These calculated values have been blurred a little, so none is exact

Crystal & Symmetry & System & Functional & Remark & Result \\
\hline
TiC & Fm-3m & Ag migration by the vacancy mechanism, rock-salt, on Ti's site, paired with a vacancy of Ti & approximate r2SCAN & The search reached its limit of time before it had tried every likely hop, so a lower path is likelier than usual; The C atoms round a vacancy of Ti can bond to each other in many ways, of which a search meets only some & migration barrier for 3D diffusion 5.91 eV \\
ordered crystalline InGaZnO$_{4}$ & - & $\mathrm{Sb_{i}}$ diffusion, 5+ charge state & approximate r2SCAN & In r2SCAN a form with the displaced host atom further from the guest, or the host further rearranged, lies up to 0.8 eV below the lowest compact form; The lowest form's or the saddle's largest moves, in the smaller cell and then in HSE06, add up to over 0.8 Å, so HSE06's value is less sure & migration energy along [0 1 0] 2.08 eV \\
TiO2 & I41/amd & Zr migration by the vacancy mechanism, anatase, on Ti's site, paired with a vacancy of Ti, charge -4 & approximate r2SCAN & The r2SCAN search in 96 sites also met a path whose top is at only about 2.0 eV & migration barrier for 3D diffusion 2.75 eV \\
β-Ga$_{2}$O$_{3}$ & - & $\mathrm{P_{i}}$ diffusion, 3+ charge state & approximate r2SCAN & - & migration energy along [0 1 0] 1.43 eV \\
BAs & F-43m & Zn migration by the interstitial mechanism, zinc-blende, charge +2 & approximate HSE06 & - & migration barrier for 3D diffusion 1.7 eV \\
bixbyite In$_{2}$O$_{3}$ & - & $\mathrm{N_{i}}$ diffusion, 3+ charge state & approximate r2SCAN & - & migration barrier for 3D diffusion 1.01 eV \\
ordered zincblende InGaAs$_{2}$ & - & $\mathrm{S_{i}}$ diffusion, neutral charge state & approximate r2SCAN & - & energy barrier for migration within the (0 0 1) plane 1.08 eV \\
4H-SiC & - & $\mathrm{Zr_{i}}$ diffusion, neutral charge state, unpaired electrons: 2 & approximate r2SCAN & If the spin changes on the way, to 0 unpaired electrons, the barrier in r2SCAN could be as low as 1.45 eV; If the spin changes on the way, to 0 unpaired electrons, the barrier in HSE06 could be as low as 1.50 eV & energy barrier for migration within the (0 0 1) plane 1.88 eV \\